a tetragonal Sr4As2O(001)/tetragonal MgF2(110) heterostructure was studied in ML-r2SCAN+rVV10 with HSE06 band edges, where its CBO (film relative to the substrate) equals -1.14 eV.
Within ML-r2SCAN+rVV10 with HSE06 band edges, Cc Cu2GeS3(010) on F-43m GaAs(110) is found to have a CBO (film relative to the substrate) of -0.06 eV.
a perovskite YScO3(100)/rhombohedral CaCN2(01-12) heterostructure was studied in ML-r2SCAN+rVV10 with HSE06 band edges, where its CBO (film relative to the substrate) equals 0.45 eV.
Within ML-r2SCAN+rVV10 with HSE06 band edges, a hexagonal MoS2(0001)/orthorhombic In4Te3(010) heterostructure is found to have a CBO (film relative to the substrate) of 0.05 eV.
Within ML-r2SCAN+rVV10 with HSE06 band edges, a cubic Si(110)/cubic BeS(100) heterostructure is found to have a CBO (film relative to the substrate) of -1.03 eV.
Within ML-r2SCAN+rVV10 with HSE06 band edges, a tetragonal InGaP2(112) [zincblende (110)]/orthorhombic ZrGeTe4(010) heterostructure is found to have a CBO (film relative to the substrate) of 0.66 eV.
R-3c Al2O3(01-12) on R-3m Ca2AsI(10-14) was studied in ML-r2SCAN+rVV10 with HSE06 band edges, where its CBO (film relative to the substrate) equals 2.24 eV.
Within ML-r2SCAN+rVV10 with HSE06 band edges, an orthorhombic ZnSb(010)/rhombohedral Ba3W2O9(01-12) heterostructure is found to have a CBO (film relative to the substrate) of -0.60 eV.